ML-r²SCAN predicts that the (0001) surface plane of CuNi7Fe4 (space group R-3m) has a work function of 4.72 eV.
ML-r²SCAN predicts that a neutral Sm vacancy in BaSm2HgS5 (space group I4/mcm) (Sm-rich) has a defect formation energy of 8.12 eV.
ML-r²SCAN predicts that GaInAsTe (space group R3m) has a bulk modulus of 34.2 GPa.
ML-RPBE predicts that the (11-20) surface plane of Ru3TiZr3HfO4 (space group R3m) has an adsorption energy of O by RPBE of -1.79 eV.